# Neural-network predictions for materials that may not exist

SrInSn4 (space group Immm) | ML-r²SCAN | predicted bandgap energy 0.00 eV